Approximate values from a learned model for known or invented materials (not calculations).

Calculations on Sc4AsSe4 in I4/m with ML-r²SCAN yield an optical reflectivity R at 650 nm of 32.5 %.

Calculations on PtMnGe in R-3m with ML-r²SCAN yield an optical reflectivity R at 650 nm of 50.9 %.

Calculations on Ir2Zn5 in C2/c with ML-r²SCAN yield an optical reflectivity R at 650 nm of 56.1 %.

Calculations on Sc3Ta3Au5C2 in I4_1/amd with ML-r²SCAN yield an optical reflectivity R at 650 nm of 52.5 %.

With ML-r²SCAN, we obtain for La2Au3Zn in Fmmm an optical reflectivity R at 650 nm of 69.3 %.

Calculations on LaFe2NiPt3Au3 in P4/nmm with ML-r²SCAN yield an optical reflectivity R at 650 nm of 59.6 %.

Calculations on AuSnSb2 in Cmmm with ML-r²SCAN+rVV10 yield an optical reflectivity R at 650 nm of 86.4 %.

Calculations on Au6Zn2Sn in C2/m with ML-r²SCAN yield an optical reflectivity R at 650 nm of 78.5 %.